Output of a DFT surrogate for possibly hypothetical materials.

Crystal  Symmetry  Method  Bulk modulus B_0 [GPa]
Bi6Hg2Sn3Sr8Ti  Cmc21  ML-DFT-r2SCAN  34.3
Ta5Fe8 intermetallic  R-3m  ML-DFT-r2SCAN  195
IO2  Pbcn  ML-DFT-PBEsol  41.8
Cs4GdSe20Si6Y3  P-1  ML-r2SCAN+rVV10  21.4